Surrogate-model predictions

formula; functional; remark; ideal work of separation [J/m^2]
cubic Tl₂PtCl₆ (100)/cubic CaO (100) interface; ML-predicted r2SCAN+rVV10; -; 0.36
L12 ScRh₃ (111)/hexagonal LiPd (101̄1) interface; ML-predicted r2SCAN+rVV10; -; 3
Pm-3m ErMg(100) on I4/mcm SrS2(001); ML-predicted r2SCAN+rVV10; this method failed a lab check: work of separation; 3.12
cubic ZrB₁₂ (100)/rhombohedral Sb (0001) interface; ML-predicted r2SCAN+rVV10; -; 1.1